Estimated by a model fitted to DFT

estimated r2SCAN+rVV10 run on Fm-3m Co2FeSi (110)/Pnma Ca3AsN (100) interface (remark: this method failed a lab check: work of separation) finished: separation work = 1.7 J/m2
estimated r2SCAN+rVV10 run on P6/mmm NbAu2 (10-10)/P3_121 Te (10-10) interface (remark: this method failed a lab check: work of separation) finished: separation work = 2.8 J/m2
estimated r2SCAN+rVV10 run on F-43m AlSb (110)/I4_1/amd HfSiO4 (100) interface finished: separation work = 1.1 J/m2
estimated r2SCAN+rVV10 run on F-43m InP (111)A/P-3m1 MgI2 (0001) interface finished: separation work = 0.3 J/m2
estimated r2SCAN+rVV10 run on P63/mmc Mg(0001) on Cmc21 Cs2Se3(110) (remark: this method failed a lab check: work of separation) finished: separation work = 0.8 J/m2
estimated r2SCAN+rVV10 run on I4/mmm TiH2 (101)/Fd-3m LaRh2 (100) interface finished: separation work = 2.8 J/m2
estimated r2SCAN+rVV10 run on P6_3/mmc Dy (10-10)/Pbca HfO2 (010) interface (remark: this method failed a lab check: work of separation) finished: separation work = 2.4 J/m2
estimated r2SCAN+rVV10 run on P-6m2 TaN (11-20)/P2/c ScNbO4 (110) interface (remark: this method failed a lab check: work of separation) finished: separation work = 2.7 J/m2
estimated r2SCAN+rVV10 run on I4/mmm Y2BiO2(101) on Pm-3n Nb3Pt(100) finished: separation work = 2.4 J/m2
estimated r2SCAN+rVV10 run on Pb (001)/Sr-ended SrVO3 (001) (cubic perovskite structure) interface (remark: this method has passed no lab check, and failed one on pairs that react) finished: ideal work of separation (W_sep) = 0.6 J/m2
estimated r2SCAN+rVV10 run on Pm-3m CoAl(110) on Fm-3m AgBr(100) (remark: this method failed a lab check: work of separation) finished: separation work = 1.1 J/m2
estimated r2SCAN+rVV10 run on Fm-3m LuS (100)/P-4m2 AlInAs2 (112) [zincblende (110)] interface (remark: this method failed a lab check: work of separation) finished: separation work = 1 J/m2
estimated r2SCAN+rVV10 run on P6_3/mmc Mg (10-11)/Fd-3m LaPt2 (100) interface finished: separation work = 2.3 J/m2
estimated r2SCAN+rVV10 run on Ni (111)/YB6 (111) (calcium hexaboride structure) interface (remark: this method has passed no lab check, and failed one on pairs that react) finished: ideal work of separation (W_sep) = 3.1 J/m2
estimated r2SCAN+rVV10 run on Ni (001)/AlPO4 (10−12) (berlinite structure) interface (remark: this method failed a lab check: a work of adhesion's change between two substrates) finished: ideal work of separation (W_sep) = 1.1 J/m2
estimated r2SCAN+rVV10 run on Fm-3m Ir (111)/C2/c SnNb2O6 (100) interface (remark: this method failed a lab check: work of separation) finished: separation work = 1.4 J/m2
estimated r2SCAN+rVV10 run on Fm-3m Ir (111)/P6_3mc PbI2 (0001) interface (remark: this method failed a lab check: work of separation) finished: separation work = 0.5 J/m2
estimated r2SCAN+rVV10 run on Fd-3m ZrMo2 (111)/P6/mmm CoSn (20-21) interface finished: separation work = 4 J/m2
estimated r2SCAN+rVV10 run on P6_3/mmc TiSe (10-10)/Cmcm ScSi (111) interface finished: separation work = 1.3 J/m2
estimated r2SCAN+rVV10 run on Fm-3m NdTe (100)/F-43m YPtSb (110) interface (remark: this method failed a lab check: work of separation) finished: separation work = 1.3 J/m2
estimated r2SCAN+rVV10 run on P63/mmc Er(10-10) on Cmcm NbB(111) finished: separation work = 3.4 J/m2
estimated r2SCAN+rVV10 run on P4_2/nmc ZrO2 (100)/Cmc2_1 Gd3GaO6 (110) interface finished: separation work = 1.8 J/m2
estimated r2SCAN+rVV10 run on Fm-3m Rb2PbCl6(110) on Pnma ScAlO3(001) finished: separation work = 0.6 J/m2
estimated r2SCAN+rVV10 run on P4/mmm FePt (001)/Pnma Co2Si (101) interface finished: separation work = 4.7 J/m2